Surrogate-model predictions

Crystal  Method  Remark  Work of separation (WoS) [J m-2]
ScPt (110) [Pm-3m]/InOF (011) [Fddd] stack  ML-predicted r2SCAN+rVV10  this method failed a lab check: work of separation  2.13
I41/amd WB(112) on Fm-3m Au(100)  ML-predicted r2SCAN+rVV10  -  2.75
P63/mmc TiSe(10-10) on I-42d CuBS2(110)  ML-predicted r2SCAN+rVV10  this method failed a lab check: work of separation  0.62
TaC (100) [Fm-3m]/Ta4N5 (001) [I4/m] stack  ML-predicted r2SCAN+rVV10  -  3.63
HfZrO4 (001) [P-1] [baddeleyite (001)]/PrN (100) [Fm-3m] stack  ML-predicted r2SCAN+rVV10  -  1.87
Pmn21 Cu2CdSiS4(110) on Fd-3m ZnFe2O4(111)  ML-predicted r2SCAN+rVV10  -  0.98
Pt5Se4 (001) [P21/c]/TiH2 (101) [I4/mmm] stack  ML-predicted r2SCAN+rVV10  -  1.59
SiC2N4 (100) [Pn-3m]/Li2AgSb (100) [F-43m] stack  ML-predicted r2SCAN+rVV10  -  1.49
MgAu (111) [Pm-3m]/HoTl (111) [Pm-3m] stack  ML-predicted r2SCAN+rVV10  -  2.2
TiB2 (10-12) [P6/mmm]/NbAs (001) [I41md] stack  ML-predicted r2SCAN+rVV10  -  4.11
TiN (100) [Fm-3m]/HfPdSn (100) [F-43m] stack  ML-predicted r2SCAN+rVV10  this method failed a lab check: work of separation  1.35
Th (100) [Fm-3m]/SiO2 (100) [I-42d] stack  ML-predicted r2SCAN+rVV10  this method failed a lab check: work of separation  2.65